Estimated by a model fitted to DFT

[surrogate HSE06] monoclinic HfO2, Si replacing an O atom next to the O vacancy: pair binding energy at total charge +2 = 1.62 eV